SrZr0.5Sn0.5O3/KNb0.5Sb0.5O3 on a (001) BaTiO3 substrate
functional: an ML model of a dielectric-dependent hybrid with spin–orbit coupling
remark: this method failed a lab check
conduction band offset of the second layer with respect to the first layer: -2.2 eV